| crystal | space group | system | method | remark | result |
|---|---|---|---|---|---|
| La3Sc6Nb2Co4 | Cm | - | ML-r2SCAN | - | plasma frequency 1.84 eV |
| SbIr7N16 | P1 | - | ML-r2SCAN | - | enthalpy of formation 0.26 eV atom⁻¹ |
| amorphous As35Ag24Se41 | - | - | ML-r2SCAN | a learned potential made the glass | static relative permittivity 20.7 |
| Cu6GeSi | P4/mmm | - | ML-r2SCAN | - | plasma frequency 7.74 eV |
| Ag$_{2}$O(110)/La$_{2}$TiO$_{5}$(001) stack | - | - | ML-r2SCAN+rVV10 with HSE06 band edges | - | band offset VBM(Ag$_{2}$O) − VBM(La$_{2}$TiO$_{5}$) 1.32 eV |
| Ga$_{29}$As$_{23}$Se$_{48}$ glass (at.%) | - | - | ML-r2SCAN | a learned potential made the glass | static relative permittivity 12.4 |
| Mo$_{2}$Ti$_{3}$Ra$_{3}$K$_{2}$N$_{10}$ | P$\bar{1}$, No. 2 | - | ML-HSE06 | - | estimated VBM–CBM gap 1.14 eV |
| Na2PtAs2 | Cmcm | (110) surface | ML-r2SCAN | - | surface energy 0.36 J/m^2 |
| Lu2Pd2O7 | Fd-3m | temperature: 300 | ML-r2SCAN | - | r2SCAN-BTE orientationally averaged lattice thermal conductivity at room temperature in the isotopically pure limit 10.7 W/mK |
| Al₂BiSb | I-42d, no. 122 | Mn_{Al} defect | ML-HSE06 | further charges may be stable | (0/−) acceptor level above the valence band 0.13 eV |
| CaSi$_{2}$S$_{5}$ | C2/c, No. 15 | C dopant on a S site | ML-r2SCAN with HSE06 band edges | further charges may be stable | (0/−) acceptor level above the valence band 1.79 eV |
| Ni$_{3}$Hg$_{4}$O$_{9}$ | P321, No. 150 | - | ML-r2SCAN+U | - | estimated VBM–CBM gap 0.55 eV |
| Co8Ni3Pt5 | P4/mmm | Ni and Pt on each other's sites, charge: 0 | ML-r2SCAN | - | total energy change on exchanging the positions of two nearby atoms -0.06 eV |
| Th3N4 | Fd-3m | - | ML-r2SCAN | without LO-TO splitting | ω$_{max}$(Γ) 611 cm⁻¹ |
| Mg4PdZnGa10 | Immm | - | ML-r2SCAN | - | shear modulus 28.2 GPa |
| CaO–ZrO$_{2}$–TiO$_{2}$ glass (77 mol% CaO, 15 mol% ZrO$_{2}$, 8 mol% TiO$_{2}$) | - | - | ML-r2SCAN+rVV10 | a learned potential made the glass | formation energy -3.23 eV atom⁻¹ |
| AlN(10$\bar{1}$0)/AgAlSe$_{2}$(110) stack | - | - | ML-r2SCAN+rVV10 | this method failed a lab check | work of separation 1.34 J/m^2 |
| In$_{3}$Ti/HfO$_{2}$ stack | - | - | ML-r2SCAN | a learned potential made the glass; this method failed a lab check | effective work function 3.87 eV |
| Bi$_{4}$Si$_{3}$O$_{12}$(110)/HgCdO$_{2}$(100) stack | - | - | ML-r2SCAN+rVV10 with HSE06 band edges | - | band offset VBM(Bi$_{4}$Si$_{3}$O$_{12}$) − VBM(HgCdO$_{2}$) -0.54 eV |
| InCuGeS$_{4}$ | I$\bar{4}$, No. 82 | H interstitial, at the chemical potential limit most favorable to the defect | ML-r2SCAN with HSE06 band edges | further charges may be stable | formation energy for E$_{F}$ in the middle of the band gap 1.34 eV |
| monolayer Sb$_{2}$Te$_{3}$ on a HfTe$_{2}$ electrode | - | - | ML-r2SCAN+rVV10 | - | unrelaxed separation energy per unit area 0.25 J/m^2 |
| Rb$_{3}$GePSe$_{7}$ | P$\bar{1}$, No. 2 | N dopant on a Se site | ML-r2SCAN+rVV10 with HSE06 band edges | further charges may be stable | (0/−) acceptor level above the valence band 1.00 eV |
| NbBe$_{3}$N$_{3}$ | P$\bar{6}$m2, No. 187 | - | ML-HSEsol | without LO-TO splitting | ω$_{max}$(Γ) 950 cm⁻¹ |
| Cu | Fm-3m | dilute Nb solute | ML-r2SCAN | - | heat of solution ΔH$_{sol}$ from the pure element 1.32 eV |